Surrogate-model predictions

| crystal | case | theory | remark | ε(+5/+3) above the valence band maximum [eV] |
|---|---|---|---|---|
| polar orthorhombic HfO2 | complex of nitrogen replacing an oxygen atom and a vacancy on the oxygen site | ML-estimated HSE06 | shallow levels aren't counted | 1.3 |